Estimates for ideal, clean interfaces

## Ir (100) (Fm-3m) on top of ZnO (11-20) (P63mc)
ML-r2SCAN+rVV10 results
remark: this method failed a lab check: work of separation
work of separation (WoS): 2.14 J/m²

## Im-3m Cs(110) on R-3m Ca2PI(0001)
ML-r2SCAN+rVV10 results
remark: this method failed a lab check: work of separation
work of separation (WoS): 0.29 J/m²

## SiTe2 (10-10) (P-3m1) on top of PbTi3O7 (001) (P21/m)
ML-r2SCAN+rVV10 results
remark: this method failed a lab check: work of separation
work of separation (WoS): 0.38 J/m²

## CuInSe2 (110) (I-42d) on top of BaMgF4 (010) (Cmc21)
ML-r2SCAN+rVV10 results
work of separation (WoS): 0.52 J/m²

## ScGe (001) (Cmcm) on top of PaAs (100) (Fm-3m)
ML-r2SCAN+rVV10 results
work of separation (WoS): 1.58 J/m²

## Pm-3m HfRu(111) on R-3 NiTiO3(0001)
ML-r2SCAN+rVV10 results
remark: this method failed a lab check: work of separation
work of separation (WoS): 2.42 J/m²

## CoGe (001) (C2/m) on top of ZrTe2 (0001) (P-3m1)
ML-r2SCAN+rVV10 results
work of separation (WoS): 1.35 J/m²

## Cr2AlC (0001) (P63/mmc) on top of YSe (100) (Fm-3m)
ML-r2SCAN+rVV10 results
work of separation (WoS): 2.12 J/m²

## I4/mmm RbAgO(110) on P-421m BaS3(100)
ML-r2SCAN+rVV10 results
work of separation (WoS): 0.41 J/m²

## Mn3Ga (001) (I4/mmm) on top of NbGa3 (101) (I4/mmm)
ML-r2SCAN+rVV10 results
work of separation (WoS): 3.29 J/m²

## MoB2 (01-12) (R-3m) on top of V3Sn (111) (Pm-3n)
ML-r2SCAN+rVV10 results
work of separation (WoS): 5.3 J/m²

## Pt (100) (Fm-3m) on top of Na2PtO2 (010) (Immm)
ML-r2SCAN+rVV10 results
remark: this method failed a lab check: work of separation
work of separation (WoS): 1.71 J/m²

## CoPt (001) (P4/mmm) on top of BeF2 (10-10) (P3121)
ML-r2SCAN+rVV10 results
remark: this method failed a lab check: work of separation
work of separation (WoS): 0.75 J/m²

## Fm-3m Pt(111) on Pnnm CrB4(001)
ML-r2SCAN+rVV10 results
work of separation (WoS): 4.7 J/m²

## Ti2GaN (0001) (P63/mmc) on top of GaS (0001) (P63/mmc)
ML-r2SCAN+rVV10 results
remark: this method failed a lab check: work of separation
work of separation (WoS): 1.99 J/m²

## Co2MnSi (110) (Fm-3m) on top of Na (110) (Im-3m)
ML-r2SCAN+rVV10 results
work of separation (WoS): 1.4 J/m²